# Machine-learning estimates for possibly hypothetical materials (not first-principles results)

When Pa$_{5}$Zn (space group #12) is calculated with ML-r2SCAN, the ħω_p is 4.60 eV. When a BaZnOS(001)/NaYS$_{2}$(0001) junction, fit 2 is calculated with ML-r2SCAN+rVV10 with HSE06 band edges, the band offset VBM(film) − VBM(substrate) is 0.70 eV. When Al$_{0.68}$K$_{0.2}$Si$_{0.12}$O$_{1.36}$ glass is calculated with ML-r2SCAN with HSE06's shift (remark: a learned potential made the glass; this method failed a lab check), the predicted E$_{g}$ (Tauc) is 5.48 eV. We ran ML-r2SCAN+rVV10 with HSE06 band edges on an Ag(100)/Ga$_{2}$AsP(100) [zincblende (110)] Schottky contact (remark: this method failed a lab check) and found that its φ$_{Bn}$ is 1.17 eV. We ran ML-r2SCAN on SnV$_{4}$O$_{12}$ (space group #5) and found that its valence-band hole effective mass is 8.2 mₑ. When silicon aluminum scandium oxynitride glass (Si$_{0.5}$Al$_{0.43}$Sc$_{0.07}$O$_{1.273}$N$_{0.318}$) is calculated with ML-r2SCAN (remark: a learned potential made the glass), the predicted band gap including tail states is 3.39 eV. We ran ML-HSE06 on MgTcSi$_{62}$ (space group #160) and found that its electronic dielectric constant is 11.7. When B/Dy site exchange in B2DyRh3 (space group P6/mmm, No. 191) (charge: 0) is calculated with ML-r2SCAN, the antisite pair formation energy (nearby sites) is 5.37 eV. When Ni$_\text{Ge}$ in Ge$_{2}$ON$_{2}$ (space group #36) is calculated with ML-r2SCAN with HSE06 band edges (remark: further charges may be stable), the (-/0) charge transition level above the VBM is 1.57 eV. We ran ML-r2SCAN on NdTb(10-11) (space group #194) and found that its surface formation energy is 0.96 J/m². When the (101) surface of Sr3Ni8Cr(MoO4)8 (space group P-1) is calculated with ML-r2SCAN, the surface formation energy is 0.90 J/m². When NaReTcAgO$_{8}$ (space group #2) is calculated with ML-GW (G0W0 from r2SCAN), the predicted E$_{g}$ is 3.60 eV. When an Ir(111) coating on OsB$_{2}$(210) (ruthenium diboride type) is calculated with ML-r2SCAN+rVV10 (remark: this method failed a lab check), the separation work is 3.91 J/m². We ran ML-r2SCAN and r2SCAN+rVV10 on ScSb$_{3}$S$_{6}$ (space group #18) and found that its electronic dielectric constant is 9.5. We ran ML-HSE06 on silicon tantalum scandium oxynitride glass (Si$_{0.55}$Ta$_{0.26}$Sc$_{0.19}$O$_{1.357}$N$_{0.452}$) (remark: a learned potential made the glass) and found that its predicted band gap including tail states is 3.87 eV. We ran ML-r2SCAN on Y$_{21}$Al$_{17}$In$_{6}$Ni$_{3}$ (space group #189) and found that its E$_{form}$ is -0.55 eV/atom. We ran ML-r2SCAN on tantalum orthoborate (TaBO$_{4}$) (space group #141) (remark: without LO-TO splitting) and found that its highest optical phonon frequency at Γ is 1011 cm^-1. When Sc$_{6}$AgBIr$_{2}$Rh$_{6}$ (space group #166) is calculated with ML-r2SCAN, the predicted E$_{g}$ is 0.00 eV. We ran ML-DD-RSH-CAM on Si$_\text{V}$ in zinc pyrovanadate (Zn$_{2}$V$_{2}$O$_{7}$) (space group #15) (remark: further charges may be stable) and found that its (0/+) charge transition level above the VBM is 1.35 eV. When the (201) surface of Nd2CdGe2 (space group P4/mbm) is calculated with ML-r2SCAN, the work function φ is 3.59 eV. When neutral V$_\text{O}$ in ordered Mg$_{0.2}$Zn$_{0.8}$Ga$_{2}$O$_{4}$ (space group #160) (O-rich limit) is calculated with ML-r2SCAN, the defect formation enthalpy ΔH$_{f}$ is 4.68 eV. We ran ML-r2SCAN on amorphous Si60P29Ca11 oxide (remark: a learned potential made the glass) and found that its static dielectric constant is 4.79. When Ba$_{7}$Sr$_{7}$Ga$_{4}$Pt$_{3}$ (space group #189) is calculated with ML-r2SCAN+rVV10, the predicted E$_{g}$ is 0.00 eV. We ran ML-r2SCAN on LiAg$_{4}$F$_{5}$ (space group #156) and found that its predicted E$_{g}$ is 0.22 eV. When the LaRh(001)/Ge(100) interface is calculated with ML-r2SCAN+rVV10 (remark: this method failed a lab check), the ideal work of separation (W$_{sep}$) is 2.46 J/m². When As$_\text{Ge}$ in BGO (bismuth orthogermanate) is calculated with ML-r2SCAN with HSE06 band edges (remark: further charges may be stable), the (0/+) charge transition level above the VBM is 3.24 eV. We ran ML-r2SCAN+rVV10 on amorphous Zn69Zr31 oxide (remark: a learned potential made the glass) and found that its formation energy is -2.37 eV/atom. When SrY$_{4}$O$_{7}$(001) (space group #62) (from the bulk band edges) is calculated with ML-r2SCAN, the ionization potential (IP) is 5.70 eV. We ran an ML model of the study of adsorption in HSE06+D4 (starting from r2SCAN's structures) on Y$_{7}$C$_{2}$Sb$_{3}$(201) (space group #65) and found that its adsorption energy ΔE_F calculated with HSE06+D4 is -3.26 eV. We ran ML-r2SCAN on Mn$_{8}$Fe$_{6}$Si$_{4}$Bi$_{5}$ (space group #65) and found that its bulk modulus B$_{0}$ is 71 GPa. When Ti on Al's site in Ca3Al2Si3O12 (space group Ia-3d) is calculated with ML-r2SCAN with HSE06 band edges (remark: further charges may be stable), the (0/+) charge transition level above the VBM is 4.01 eV. We ran ML-r2SCAN with HSE06 band edges on F$_\text{S}$ in ordered MgSe$_{0.5}$S$_{0.5}$ (space group #156) (remark: further charges may be stable) and found that its (-/0) charge transition level above the VBM is 3.35 eV.